Surrogate-model predictions (not first-principles results)

| formula | space group | case | functional | remark | result |
|---|---|---|---|---|---|
| CuFeGd | Pnma | (112) face | ML-r²SCAN | - | surface energy 1.35 J/m2 |
| YScO3–La0.5Y0.5ScO3 heterointerface (substrate: PbZr0.5Ti0.5O3(001)) | - | - | an ML model of a dielectric-dependent hybrid + SOC | this method failed a lab check | hole barrier from the first layer into the second 0.07 eV |
| MoZnScGe | P-3m1 | (0001) face | ML-r²SCAN | - | work function 4.15 eV |
| SrYLu2Cu3Si3Sn2 | Fmmm | - | ML-r²SCAN | - | predicted band gap 0.00 eV |
| Al2Ga12Mg5 | C2/m | - | ML-r²SCAN | - | plasma frequency 5.33 eV |
| AlAsSb (Sb fraction 0.5)–InGaAs (In fraction 0.25) heterointerface (substrate: AlAs0.625Sb0.375(001)) | - | - | ML-HSE06 + SOC | this method failed a lab check | hole barrier from the first layer into the second -0.10 eV |
| CuY4Te8 | Pc | (100) face | ML-r2SCAN+rVV10 | - | surface energy 0.55 J/m2 |
| amorphous Y0.69Mg0.31O1.345 | - | - | ML-r2SCAN+rVV10 | a learned potential made the glass | Young's modulus 113 GPa |
| HgSn4F10 | R-3m | - | ML-r²SCAN | - | electron effective mass 1.26 m_e |
| In0.25Al0.125Ga0.625N–GaN heterointerface (substrate: Al0.0625Ga0.9375N(0001)) | - | - | ML-HSE06 + SOC | this method failed a lab check | electron barrier from the first layer into the second 0.52 eV |
| ZrTi7O16 | P1 | native zirconium interstitial (Zr_i) | ML-r2SCAN with HSE06 band edges | further charges may be stable | transition level above valence band (+1/0) 3.65 eV |
| Zn2MgTe3 | Imm2 | native tellurium interstitial (Te_i), optimal growth conditions for forming the defect | ML-r2SCAN with HSE06 band edges | further charges may be stable | formation energy with Fermi level in mid gap 2.10 eV |